Machine-learning estimates, not calculations

interface between Sn(100) and Zr-terminated ZrB2(0001) by ML-r²SCAN+rVV10 (remark: this method has passed no lab check, and failed one on pairs that react) → work of separation 3.28 J/m²
tetragonal CuAl2(110)/orthorhombic PtGe(101) by ML-r²SCAN+rVV10 → work of separation 2.64 J/m²